- amorphous Mg₀.₅₈Ti₀.₃₄Ba₀.₀₈O₁.₃₄: ML-r2SCAN with HSE06's shift (remark: a learned potential made the glass; this method failed a lab check) index of refraction (n) for 633 nm light 1.939
- AlGa₂Te₂S₂ (No. 146): ML-r2SCAN+rVV10 predicted dE_g/d ln V 1.94 eV
- BaMn(PO₄)₂ (No. 11): ML-r2SCAN+U constant-volume specific heat capacity at 298 K 0.516 J/g·K
- Ca₃Co₂Ge₉Pd (No. 218): ML-r2SCAN meta-GGA interband ε2 at 0.75 eV 53
- YMgPdS4 (P1): ML-r2SCAN meta-GGA constant-volume specific heat capacity at 298 K 0.458 J/g·K
- CuGe2O5 (C2/c): ML-r2SCAN shifted to the HSE06 gap predicted onset–gap separation (E_onset − E_gap) 0.118 eV
- Sc₆NbPt₅ (No. 65): ML-r2SCAN meta-GGA lowest plasmon energy ħω_pl 12.2 eV
- La₄Mn₆O₁₉ (No. 197): ML-r2SCAN+U Fermi-level spin polarization 97 %
- Y₂Zn₇Ga (No. 115): ML-r2SCAN meta-GGA DOS at the Fermi level 0.422 per eV per atom
- Ba₂CaIn₂P₄ (No. 12), In on the Ca site: ML-HSE06 hybrid DFT (remark: further charges may be stable) (+1/0) defect level below the bottom of the conduction band 0.07 eV
- Zr₂W₂C₃ (No. 12): ML-r2SCAN meta-GGA reflection dip wavelength λ_dip 536 nm
- Cr₂AgBiB₂O₁₁ (No. 1): ML-r2SCAN meta-GGA band gap pressure coefficient -41 meV/GPa
- ZrGa₂ (No. 141): ML-r2SCAN meta-GGA vibrational free energy at 50 K 29.1 meV atom⁻¹
- AgInGeTe4 (I-4), at 300 K: ML-r2SCAN+rVV10 median heat-carrier lifetime 33.2 ps
- La2AsCl3 (Ibam): ML-r2SCAN meta-GGA band gap pressure coefficient -28 meV/GPa
- Fm-3m TaC(100) on P4/mmm Sr2Nb5O9(001): ML-r2SCAN+rVV10 contact potential difference Φ(film) − Φ(substrate) 0.82 eV